# Machine-learning estimates (not simulated directly)

1L ZrS2/HfN(100) by ML-r2SCAN+rVV10 with HSE06 band edges (remark: this method failed a lab check) -> barrier height ΦBn 0.32 eV
1L PdSe2/Ti3C2Cl2 by ML-r2SCAN+rVV10 with HSE06 band edges (remark: this method failed a lab check) -> barrier height ΦBn 0.92 eV
1L MoSi2N4/Nb2CS2 by ML-r2SCAN+rVV10 with HSE06 band edges (remark: this method failed a lab check) -> barrier height ΦBn 1.90 eV
1L MoS2/CoSi2(111) by ML-r2SCAN+rVV10 with HSE06 band edges (remark: this method failed a lab check) -> barrier height ΦBn 0.98 eV
1L GeSe/Ir(110) by ML-r2SCAN+rVV10 with HSE06 band edges (remark: this method failed a lab check) -> barrier height ΦBn 0.83 eV
1L PtTe2/Os(0001) by ML-r2SCAN+rVV10 with HSE06 band edges (remark: this method failed a lab check) -> barrier height ΦBn 1.02 eV
monolayer SnSe on Ag(111) by ML-r2SCAN+rVV10 with HSE06 band edges (remark: this method failed a lab check) -> barrier height ΦBn 0.69 eV
1L SnSe2/Zr(0001) by ML-r2SCAN+rVV10 with HSE06 band edges (remark: this method failed a lab check) -> barrier height ΦBn 0.60 eV
1L arsenene/NiSi2(111) by ML-r2SCAN+rVV10 with HSE06 band edges (remark: this method failed a lab check) -> barrier height ΦBn 0.75 eV
monolayer GaSe on MoSi2(110) by ML-r2SCAN+rVV10 with HSE06 band edges (remark: this method failed a lab check) -> barrier height ΦBn 0.62 eV
monolayer WSSe (Se side down) on TiN(100) by ML-r2SCAN+rVV10 with HSE06 band edges (remark: this method failed a lab check) -> barrier height ΦBn 0.27 eV
1L arsenene/Pb(110) by ML-r2SCAN+rVV10 with HSE06 band edges (remark: this method failed a lab check) -> barrier height ΦBn 0.57 eV
1L WSSe (Se side down)/PdBi2 by ML-r2SCAN+rVV10 with HSE06 band edges (remark: this method failed a lab check) -> barrier height ΦBn 0.66 eV
1L ZrSe2/TiC(100) by ML-r2SCAN+rVV10 with HSE06 band edges (remark: this method failed a lab check) -> barrier height ΦBn 0.25 eV
1L Bi2Te3/Ga(010) by ML-r2SCAN+rVV10 with HSE06 band edges (remark: this method failed a lab check) -> barrier height ΦBn -0.73 eV
1L Sb2Te3/Zr(0001) by ML-r2SCAN+rVV10 with HSE06 band edges (remark: this method failed a lab check) -> barrier height ΦBn -0.14 eV
1L WSi2N4/NiSi2(110) by ML-r2SCAN+rVV10 with HSE06 band edges (remark: this method failed a lab check) -> barrier height ΦBn 1.58 eV
1L HfSe2/TiTe2 by ML-r2SCAN+rVV10 with HSE06 band edges (remark: this method failed a lab check) -> barrier height ΦBn 0.31 eV
monolayer ZrNCl on CuZn(110) by ML-r2SCAN+rVV10 with HSE06 band edges (remark: this method failed a lab check) -> barrier height ΦBn 0.26 eV
1L BiOI/graphite by ML-r2SCAN+rVV10 with HSE06 band edges (remark: this method failed a lab check) -> barrier height ΦBn -0.15 eV
1L ZrS2/Td-MoTe2 by ML-r2SCAN+rVV10 with HSE06 band edges (remark: this method failed a lab check) -> barrier height ΦBn 0.27 eV
monolayer MoTe2 on PdTe2 by ML-r2SCAN+rVV10 with HSE06 band edges (remark: this method failed a lab check) -> barrier height ΦBn 0.84 eV
monolayer α-In2Se3 (tetrahedral In down) on PdBi2 by ML-r2SCAN+rVV10 with HSE06 band edges (remark: this method failed a lab check) -> barrier height ΦBn 0.13 eV
1L WS2/Os(0001) by ML-r2SCAN+rVV10 with HSE06 band edges (remark: this method failed a lab check) -> barrier height ΦBn 0.74 eV
1L Sb2Te3/Ta2Se by ML-r2SCAN+rVV10 with HSE06 band edges (remark: this method failed a lab check) -> barrier height ΦBn -0.25 eV
1L HfS2/Cu3Au(111) by ML-r2SCAN+rVV10 with HSE06 band edges (remark: this method failed a lab check) -> barrier height ΦBn 0.27 eV
1L WSe2/Ru(0001) by ML-r2SCAN+rVV10 with HSE06 band edges (remark: this method failed a lab check) -> barrier height ΦBn 0.84 eV
monolayer MoSe2 on Ni(111) by ML-r2SCAN+rVV10 with HSE06 band edges (remark: this method failed a lab check) -> barrier height ΦBn 0.82 eV
1L HfS2/Ti(10-11) by ML-r2SCAN+rVV10 with HSE06 band edges (remark: this method failed a lab check) -> barrier height ΦBn 0.54 eV
1L BiOI/Sn(100) by ML-r2SCAN+rVV10 with HSE06 band edges (remark: this method failed a lab check) -> barrier height ΦBn -0.34 eV
1L ZrS3/Cu(110) by ML-r2SCAN+rVV10 with HSE06 band edges (remark: this method failed a lab check) -> barrier height ΦBn 0.22 eV
monolayer GeS on Co(10-10) by ML-r2SCAN+rVV10 with HSE06 band edges (remark: this method failed a lab check) -> barrier height ΦBn 0.84 eV